C$_{26}$H$_{16}$S$_8$O$_4$ in P$\bar{1}$ | ML-DFT-r2SCAN | E$_g$ (r2SCAN, no SOC) 1.6 eV
InAuAl$_2$ in Pm | ML-DFT-r2SCAN | C$_{66}$ 31 GPa